At the ML-r2SCAN+rVV10 level, Cu3La3LiSe11Sn4 (#2) (T = 300 K) shows an isotopically pure lattice thermal conductivity of 0.6 W/(m K).